CoAl(110)/wurtzite-structured ZnO(11−20)
functional: ML-r²SCAN+rVV10
remark: this method failed a lab check
interfacial work of separation: 1.8 J m⁻²

Pt(001)/C(111) (diamond type)
functional: ML-r²SCAN+rVV10
remark: this method failed a lab check
interfacial work of separation: 2.3 J m⁻²

Ru(0001) on Pt2Si(100) (ThH2 structure)
functional: ML-r²SCAN+rVV10
remark: this method failed a lab check
interfacial work of separation: 4.1 J m⁻²

Ni(001) on TiSi(110) (FeB structure)
functional: ML-r²SCAN+rVV10
remark: this method failed a lab check
interfacial work of separation: 4.1 J m⁻²

Pb(001)/wolframite-structured ZnWO4(010)
functional: ML-r²SCAN+rVV10
remark: this method failed a lab check
interfacial work of separation: 0.4 J m⁻²

Au(111)/ruthenium diboride-structured OsB2(110)
functional: ML-r²SCAN+rVV10
remark: this method failed a lab check
interfacial work of separation: 2.6 J m⁻²

Sb(0001)/scheelite-structured BaWO4(001)
functional: ML-r²SCAN+rVV10
remark: this method failed a lab check
interfacial work of separation: 0.3 J m⁻²

Ir(111)/K2NiF4-structured Sr2TiO4(001)
functional: ML-r²SCAN+rVV10
remark: this method failed a lab check
interfacial work of separation: 1.0 J m⁻²

TiN(001)/α-MoB-structured WB(112)
functional: ML-r²SCAN+rVV10
remark: this method failed a lab check
interfacial work of separation: 2.1 J m⁻²

Pb(001)/monoclinic tungsten trioxide-structured WO3(010)
functional: ML-r²SCAN+rVV10
remark: this method failed a lab check
interfacial work of separation: 0.5 J m⁻²

Ag(001)/wolframite-structured ZnWO4(010)
functional: ML-r²SCAN+rVV10
remark: this method failed a lab check
interfacial work of separation: 0.7 J m⁻²

Mg(0001)/TaN(10−11) (ε-TaN type)
functional: ML-r²SCAN+rVV10
remark: this method failed a lab check
interfacial work of separation: 2.1 J m⁻²

Mg(0001)/Al2O3(11−20) (corundum type)
functional: ML-r²SCAN+rVV10
remark: this method failed a lab check
interfacial work of separation: 1.0 J m⁻²

Al3Sc(111)/δ-MoN-structured MoN(0001)
functional: ML-r²SCAN+rVV10
remark: this method failed a lab check
interfacial work of separation: 3.6 J m⁻²

V(110) on Ta2Si(101) (CuAl2 structure)
functional: ML-r²SCAN+rVV10
remark: this method failed a lab check
interfacial work of separation: 4.9 J m⁻²

Bi(0001) on RuB2(110) (ruthenium diboride structure)
functional: ML-r²SCAN+rVV10
remark: this method failed a lab check
interfacial work of separation: 1.1 J m⁻²

Cu(111) on KBr(001) (rock salt structure)
functional: ML-r²SCAN+rVV10
remark: this method failed a lab check
interfacial work of separation: 0.4 J m⁻²

Cu3Au(111)/ZrO2(101) (tetragonal zirconia type)
functional: ML-r²SCAN+rVV10
remark: this method failed a lab check
interfacial work of separation: 0.8 J m⁻²

In(101)/MnP-structured NiSi(111)
functional: ML-r²SCAN+rVV10
remark: this method failed a lab check
interfacial work of separation: 1.8 J m⁻²

Ir(111)/BN(0001) (layered boron nitride type)
functional: ML-r²SCAN+rVV10
remark: this method failed a lab check
interfacial work of separation: 0.5 J m⁻²

Cd(0001)/rock salt-structured KBr(110)
functional: ML-r²SCAN+rVV10
remark: this method failed a lab check
interfacial work of separation: 0.3 J m⁻²

Rh(001)/lithium metasilicate-structured Li2SiO3(100)
functional: ML-r²SCAN+rVV10
remark: this method failed a lab check
interfacial work of separation: 0.8 J m⁻²

K(110)/orthorhombic perovskite-structured LaGaO3(100)
functional: ML-r²SCAN+rVV10
remark: this method failed a lab check
interfacial work of separation: 0.7 J m⁻²

Nb(110)/baryte-structured BaSO4(001)
functional: ML-r²SCAN+rVV10
remark: this method failed a lab check
interfacial work of separation: 0.6 J m⁻²

Ti(0001)/orthorhombic perovskite-structured LaGaO3(120)
functional: ML-r²SCAN+rVV10
remark: this method failed a lab check
interfacial work of separation: 3.3 J m⁻²

Ca(111)/anti-rutile-structured Ti2N(101)
functional: ML-r²SCAN+rVV10
remark: this method failed a lab check
interfacial work of separation: 1.8 J m⁻²

Pt(111)/ζ-Fe2N-structured Mo2C(110)
functional: ML-r²SCAN+rVV10
remark: this method failed a lab check
interfacial work of separation: 4.5 J m⁻²

Ir(001)/rutile-structured OsO2(101)
functional: ML-r²SCAN+rVV10
remark: this method failed a lab check
interfacial work of separation: 3.2 J m⁻²

CoAl(110)/orthorhombic perovskite-structured YAlO3(001)
functional: ML-r²SCAN+rVV10
remark: this method failed a lab check
interfacial work of separation: 1.6 J m⁻²

Cu(111)/Y-terminated aluminium diboride-structured YB2(11−21)
functional: ML-r²SCAN+rVV10
remark: this method failed a lab check
interfacial work of separation: 2.5 J m⁻²

La(111)/molybdenum disilicide-structured WSi2(101)
functional: ML-r²SCAN+rVV10
remark: this method failed a lab check
interfacial work of separation: 3.2 J m⁻²

Ni(111)/β-NaFeO2-structured LiGaO2(010)
functional: ML-r²SCAN+rVV10
remark: this method failed a lab check
interfacial work of separation: 1.6 J m⁻²